ML-r²SCAN+rVV10 gives amorphous Zn₀.₃₇Mg₀.₃₃Ga₀.₃Ox (remark: a learned potential made the glass) a mass density (ρ) of 4.61 g cm⁻³.
ML-r²SCAN with HSE06 band edges predicts that O vacancy in CuMnO3 (P-1) (remark: further charges may be stable) has an ε(+/0) − Ev of 1.46 eV.
ML-r²SCAN with HSE06's shift gives amorphous HfScOx (Hf:Sc = 77:23) (remark: a learned potential made the glass; this method failed a lab check) a predicted Tauc gap of 5.45 eV.
ML-HSE06 + spin-orbit coupling gives a Si₀.₁₅₆₂₅Ge₀.₈₄₃₇₅/Ge heterostructure, strained to Si (001) (remark: this method failed a lab check) a ΔEc (Ge relative to Si₀.₁₅₆₂₅Ge₀.₈₄₃₇₅) of 0.08 eV.
ML-r2SCAN meta-GGA gives the Au₂Ni₃K (213̄0) surface (P6/mmm) a WF of 3.25 eV.
ML-r²SCAN+rVV10 gives rhombohedral RbErO₂(0001) deposited on tetragonal ZnCN₂(110) (remark: this method failed a lab check) a work of separation of 0.26 J/m2.
ML-HSE06 hybrid DFT predicts that a vacancy on the phosphorus sublattice in InCdPSe (R3m) (remark: further charges may be stable) has an ε(+/0) − Ev of 1.10 eV.
ML-r2SCAN meta-GGA gives SiGe(001) contacted by ZrGe an energy per unit interface area of 1.23 J/m2.